compound & method & remark & work of separation [J/m²] \\
\hline
WAg₂Te₄ homobilayer & ML-r2SCAN+rVV10 & this method failed a lab check & 0.32 \\
bilayer HgPSe3 & ML-r2SCAN+rVV10 & this method failed a lab check & 0.27 \\